Estimates for ideal, clean interfaces

Im-3m Ta(110) on F-43m GaAs(111)A; ML-predicted r2SCAN+rVV10 (remark: this method failed a lab check: work of separation); interface separation energy: 2.63 J/m²
Zr(10$\bar{1}$0) [P6$_{3}$/mmc] on a Ti$_{6}$O(10$\bar{1}$0) [P$\bar{3}$1c] substrate; ML-predicted r2SCAN+rVV10; interface separation energy: 4.07 J/m²
BaCu$_{2}$O$_{2}$(001) [I4$_{1}$/amd] on a Nd$_{2}$O$_{2}$Se(01$\bar{1}$1) [P$\bar{3}$m1] substrate; ML-predicted r2SCAN+rVV10; interface separation energy: 1.12 J/m²
ZrRu(100) [Pm$\bar{3}$m] on a Fe$_{3}$O$_{4}$(100) [Fd$\bar{3}$m] substrate; ML-predicted r2SCAN+rVV10; interface separation energy: 3.61 J/m²
LuMg(110) [Pm$\bar{3}$m] on a TiGe$_{2}$(111) [Fddd] substrate; ML-predicted r2SCAN+rVV10; interface separation energy: 2.65 J/m²
Fm-3m LaMg3(110) on Pm-3n Nb3Au(100); ML-predicted r2SCAN+rVV10; interface separation energy: 2.69 J/m²
Ru(10$\bar{1}$1) [P6$_{3}$/mmc] on an Ir$_{2}$Si(100) [Pnma] substrate; ML-predicted r2SCAN+rVV10; interface separation energy: 4.86 J/m²
Li$_{2}$Te(111) [Fm$\bar{3}$m] on a MgO$_{2}$H$_{2}$(0001) [P$\bar{3}$m1] substrate; ML-predicted r2SCAN+rVV10; interface separation energy: 0.34 J/m²
Pm-3n Nb3Au(111) on P21/c PrCuS2(001); ML-predicted r2SCAN+rVV10 (remark: this method failed a lab check: work of separation); interface separation energy: 2.35 J/m²
CoAl(110) deposited on MgGa$_{2}$O$_{4}$(001); ML-predicted r2SCAN+rVV10 (remark: this method failed a lab check: a work of adhesion's change between two substrates); work of interfacial separation per unit area: 0.94 J/m²
Ca$_{3}$PN(110) [Pm$\bar{3}$m] on an Ag$_{2}$MoO$_{4}$(110) [Fd$\bar{3}$m] substrate; ML-predicted r2SCAN+rVV10; interface separation energy: 2.22 J/m²
NbC(100) [Fm$\bar{3}$m] on a CuSe$_{2}$(010) [Pnnm] substrate; ML-predicted r2SCAN+rVV10; interface separation energy: 0.94 J/m²
Pd$_{2}$B(101) [Pnnm] on a Zr$_{3}$AlN(001) [Cmcm] substrate; ML-predicted r2SCAN+rVV10; interface separation energy: 3.59 J/m²
RbLaSe$_{2}$(10$\bar{1}$4) [R$\bar{3}$m] on a BN(110) [F$\bar{4}$3m] substrate; ML-predicted r2SCAN+rVV10; interface separation energy: 0.39 J/m²
Ru(0001) deposited on VSi$_{2}$(11$\bar{2}$1); ML-predicted r2SCAN+rVV10 (remark: this method has passed no lab check, and failed one on pairs that react); work of interfacial separation per unit area: 4.84 J/m²
Ti$_{2}$O$_{3}$(0001) [R$\bar{3}$c] on a Cr$_{3}$C(010) [Pnma] substrate; ML-predicted r2SCAN+rVV10; interface separation energy: 3.74 J/m²